Approximate values from a learned model for known or invented materials.

## amorphous Se69Ti31 oxide
ML-HSE06 results
remark: a learned potential made the glass
predicted bandgap energy with band tails included: 3.96 eV

## amorphous Ge20Si11P17Te52
ML-HSE06 results
remark: a learned potential made the glass
predicted bandgap without tail states: 1.37 eV